{"compound": "P42/mnm MgH2(100) on C2/c BiO2(001)", "method": "ML-r2SCAN+rVV10 with HSE06 band edges", "valence offset (film less substrate) [eV]": 0.37}
{"compound": "Pna21 ZnCl2(110) on top of Pn-3m SiC2N4(110)", "method": "ML-r2SCAN+rVV10 with HSE06 band edges", "valence offset (film less substrate) [eV]": -1.10}